Properties predicted by machine learning for real and hypothetical materials

Calculations on SiGe(110) with a LaSi2 overlayer with ML-DFT (r2SCAN) yield an interfacial energy γ of 0.72 J/m^2.

Calculations on InAs(110) with a ScNi2 overlayer with ML-DFT (r2SCAN) yield an interfacial energy γ of 0.20 J/m^2.

With ML-DFT (r2SCAN), we obtain for AlP(001) with a ZrZn overlayer an interfacial energy γ of 0.15 J/m^2.

Calculations on AlGaN2(0001) with a LuSi overlayer with ML-DFT (r2SCAN) yield an interfacial energy γ of 0.23 J/m^2.